Estimates, from a fitted model

# ML-estimated average atomic volume [Å³]; ML-estimated thermal conductivity [W/(cm K)]; ML-estimated characteristic Debye temperature [K]; ML-estimated shear modulus [GPa]
Sr3In2O5F2: 14.98 0.024 372 44
Mn0.7Co0.3PS3: 20.5 0.038 256 19
Ba5Ni4O12: 14.04 0.017 337 48
Na15Te4: 31.9 0.18 198 8
Ba3Si2C2: 26.5 0.016 219 20
Na3V2S11: 22.2 0.014 243 10
RbCuH8N3O13: 10.76 0.014 282 10
YV3H8O7: 8.34 0.024 529 42
K3Al2Ge4O13: 14.30 0.028 441 36
Rb2NiH12Pd2S6F12: 13.80 0.012 240 9
LiO10RbW3: 13.76 0.021 310 38
Au3Sn: 18.26 0.41 144 21
Ba4PrB3O10: 15.57 0.014 324 31
LaCr0.03Ni0.97O3: 11.28 0.057 433 66
CaH4N2: 10.37 0.064 448 19
Ba2SmWO6: 15.30 0.021 358 58
H7C5Br2N2Cl0.95F0.05O: 12.83 0.014 211 5.3
Cs7TaAs4: 41.6 0.0049 106 6.1
CsFe3O5: 14.77 0.041 366 36
Mo2CoB2: 10.28 0.37 698 200
B4H12CrPdO4 (I41/amd, no. 141): 9.26 0.024 353 13
Cmcm MnH6In4Cl2N2: 15.88 0.016 211 14
NiBr4: 27.1 0.016 147 9
Li4B9Se9: 17.85 0.053 268 18
NdAg5O4: 15.75 0.011 210 23
LaSb0.61Bi0.39Te: 31.4 0.08 210 30
CuHoSn: 21.2 0.09 313 53
Sr4Fe2S4I5: 30.0 0.010 187 15
ZnAg2Br2N2O12: 14.36 0.0076 220 12
Li6CuBrN2: 13.18 0.025 460 35
Tl2IrCl6: 26.0 0.0070 130 8.0
KEuAsSe3: 29.5 0.009 173 13